- junction between β-Ga2O3 and β-AlGaO3, pseudomorphic on β-Al1.25In0.25Ga0.5O3(010): an ML model of a dielectric-dependent hybrid + spin-orbit coupling (remark: this method failed a lab check) valence band offset Ev(first layer) − Ev(second layer) 0.01 eV